Neural-network predictions for possibly hypothetical materials

Calculations on monoclinic K$_{3}$La$_{2}$Th$_{3}$Cu$_{3}$S$_{12}$ in Pm with ML-optB88-vdW yield a predicted band gap of 1.15 eV.